Ca3Mg3Ta2Cu3 (Cmcm), (130) surface; ML-RPBE; E_ads of CO (RPBE) -1.94 eV
Rh(111)/CaTiO3(100) stack; ML-r2SCAN+rVV10 with HSE06 band edges; n-type SBH 0.44 eV
MgCoRhSn (F-43m, No. 216); ML-r²SCAN; Drude plasma energy ħΩ_p 3.93 eV
Cu3In2Ge3 (Pnma), (100) surface; ML-r²SCAN; work function 4.43 eV
KCrHfS4 (P2/m), Hf vacancy; ML-r2SCAN with HSE06 band edges (remark: further charges may be stable); trap level Et − Ev (+/0) 0.49 eV
NdScO3(101) (Pnma)/AlNbO4(001) (C2/m) heterostructure; ML-r2SCAN+rVV10 with HSE06 band edges (remark: 4f levels left out); VBO (film relative to the substrate) 0.91 eV
CeS2 (P63/mmc), N on S's site, in the growth that favours it most; ML-r2SCAN+rVV10 with HSE06 band edges (remark: further charges may be stable); ΔHf (EF = E_VBM + Eg/2) 2.75 eV
AcPt3ZnB (P-6m2, No. 187); ML-r²SCAN; shear modulus G 61 GPa
Ca3Mg2Cu2BiPd (P4/mmm); ML-r²SCAN; bulk elastic modulus 48.1 GPa
Zn(0001)–single-layer PdS2 interface; ML-r2SCAN+rVV10 with HSE06 band edges (remark: this method failed a lab check); n-type SBH 0.49 eV
(11-26) KSmZnSnTe4 surface (R3, No. 146), from the bulk band edges; ML-HSE06 (remark: 4f levels left out); ionization energy 4.77 eV
CoBe3O (P-4m2, No. 115); ML-HSE06; estimated band gap 0.00 eV
CoGa(110) (Pm-3m) grown on GeTe(11-20) (R3m); ML-r2SCAN+rVV10 (remark: this method failed a lab check); ideal work of separation 1.53 J/m^2
Zr3FeN (Pnma), (101) surface; ML-r²SCAN; surface energy per unit area 1.99 J/m^2
Zn2P2Se6 (zinc phosphorus triselenide) (R-3, No. 148); ML-r²SCAN; ε∞ (r2SCAN) 7.73
AgP8 (P-1, No. 2), missing phosphorus atom; ML-r2SCAN with HSE06 band edges (remark: further charges may be stable); trap level Et − Ev (0/-) 0.58 eV
Eu2ScSbO6 (Fm-3m, No. 225); ML-r2SCAN and HSE06; ε(0) 25.6
Ga2SiTe (I-42d, No. 122), neutral missing tellurium atom, tellurium chemical potential at its upper limit; ML-r²SCAN; E_form 3.41 eV
(110) Sr4YBiP2S10 surface (P1, No. 1), from the bulk band edges; ML-HSE06; ionization energy 5.59 eV
Sr2YScZn3TeO12 (P1, No. 1); ML-r²SCAN; valence-band hole effective mass 2.99 mₑ
Cs5Al2CuF15 (P1, No. 1); ML-r²SCAN; electron effective mass 25.6 mₑ
La5Nd3O12 (P1, No. 1); ML-r2SCAN and HSE06; ε(0) 16.2
amorphous La0.8Sb0.2O1.7 on 4H-SiC; ML-r2SCAN with hybrid band edges (remark: a learned potential made the glass; this method failed a lab check); CBO (insulator relative to the semiconductor) 0.15 eV
(001) LaPdSi surface (P4/nmm, No. 129); an ML model of the study of adsorption in HSE06 (starting from r2SCAN's structures); HSE06 ΔE_ads(H) -0.33 eV
interface between Co2P and Ge(111); ML-r2SCAN with HSE06 band edges (remark: this method failed a lab check); n-type SBH 0.59 eV
a-Si–Mg–O–N (33.2 at.% Si, 2.1 at.% Mg, 56.9 at.% O and 7.8 at.% N); ML-HSE06 (remark: a learned potential made the glass); estimated band gap (tail states included) 5.10 eV
CdIn4As4Se (R3m, No. 160), missing selenium atom, growth conditions most conducive to defect formation; ML-r2SCAN+rVV10 with HSE06 band edges (remark: further charges may be stable); ΔHf (EF = E_VBM + Eg/2) 1.16 eV
Tl6Ti2O6S (Pm); ML-r2SCANh; ε(0) 21.3
K2HgO2 (I4/mmm, No. 139), copper substitutional on oxygen; ML-r2SCAN with HSE06 band edges (remark: further charges may be stable); trap level Et − Ev (0/-) 2.97 eV
interface between IrGa and AlGaAs2(001); ML-r2SCAN with HSE06 band edges (remark: this method failed a lab check); n-type SBH 0.90 eV
(010) ordered In0.25Al0.75N surface (Pmn21, No. 31), from the bulk band edges; ML-r²SCAN; ionization energy 5.88 eV
Ag(111)/ZnTiO3(0001) stack; ML-r2SCAN+rVV10 (remark: this method failed a lab check); ideal work of separation 0.95 J/m^2